Estimated by a model fitted to DFT

We ran ML-estimated r2SCAN on Ti_i in the +1 charge state in InGaAs2 (P-4m2) (ordered zinc-blende) and found that its diffusion barrier is 0.95 eV. We ran ML-estimated r2SCAN on the Al interstitial, q = 0 in diamond and found that its activation energy for migration is 1.84 eV. When S_Mo + V_Mo complex in Mo (Im-3m) (bcc) is calculated with estimated r2SCAN, the diffusion barrier is 1.42 eV. We ran ML-estimated r2SCAN on vacancy-assisted P on Nb sites (with V_Nb) in Nb (bcc) and found that its long-range migration barrier is 1.08 eV. When interstitially diffusing Ru with charge +2 in Cu2O (cuprite) is calculated with ML-predicted r2SCAN, the migration energy is 0.96 eV. We ran ML-predicted r2SCAN on interstitially diffusing Br in charge state +3 in BN (zinc-blende) and found that its energy barrier for diffusion (excluding formation) is 3.84 eV. We ran ML-predicted HSE06 on Co atom at an interstitial site with charge +1 in zinc-blende GaP and found that its hopping barrier for long-range diffusion is 0.73 eV. When migration of interstitial cobalt in Ge (Fd-3m) (diamond-cubic, charge 0) is calculated with ML-estimated r2SCAN, the migration enthalpy is 0.18 eV. We ran estimated HSE06 on P(i)(+1) in Al2O3 (corundum) and found that its rate-limiting migration barrier is 1.92 eV. We ran estimated r2SCAN on interstitial N atoms in the -1 charge state in polar orthorhombic HfO2 and found that its migration energy is 0.93 eV. When Se_N with a neighbouring V_N, q = -2 in Si3N4 (P63/m) (β-phase) is calculated with ML-HSE06, the diffusion barrier is 5.06 eV. When mobile interstitial Ge with charge 0 in ZrSiO4 (I41/amd) (zircon-type) is calculated with estimated r2SCAN, the migration enthalpy is 0.41 eV. We ran ML-estimated HSE06 on As_Si with a neighbouring V_Si in the +2 charge state in SiC (4H) and found that its migration barrier is 6.52 eV. When As_F bound to a nearest-neighbour F vacancy with charge -1 in CaF2 (Fm-3m) (fluorite-type) is calculated with ML-predicted HSE06, the migration enthalpy is 2.22 eV. When interstitial P diffusion in HfSiO4 (I41/amd) (zircon-type, charge +1) is calculated with ML-r2SCAN, the kinetic barrier to long-range diffusion is 1.04 eV. We ran ML-predicted r2SCAN on Cl(Ag) diffusing via V(Ag) in Ag (Fm-3m) (fcc) and found that its migration barrier is 0.49 eV. When Y_Cd + V_Cd complex [-1] in CdTe (zinc-blende) is calculated with estimated r2SCAN, the migration barrier is 1.25 eV. When Pt migration by the interstitial mechanism in In2O3 (Ia-3) (bixbyite, charge 0) is calculated with ML-predicted r2SCAN, the energy barrier for diffusion (excluding formation) is 1.45 eV. When substitutional Ti on the Ga sublattice diffusing with a Ga vacancy carrying total charge +1 in GaSb (zinc-blende) is calculated with ML-estimated HSE06, the hopping barrier for long-range diffusion is 1.8 eV. We ran ML-r2SCAN on interstitially diffusing Fe with charge +2 in anatase TiO2 and found that its migration barrier is 0.8 eV. When Ga_int in charge state +3 in Y3Al5O12 (Ia-3d) (garnet) is calculated with ML-HSE06, the hopping barrier for long-range diffusion is 0.83 eV. When interstitial O diffusion in BAs (F-43m) (zinc-blende, charge -2) is calculated with estimated r2SCAN, the rate-limiting migration barrier is 1.74 eV. When the interstitial Ag atom, q = +2 in GeO2 (α-quartz) is calculated with surrogate r2SCAN, the diffusion barrier is 0.28 eV. When La(Y) diffusing via V(Y), q = -3 in YOF (R-3m) (rhombohedral) is calculated with ML-estimated r2SCAN, the hopping barrier for long-range diffusion is 3.12 eV.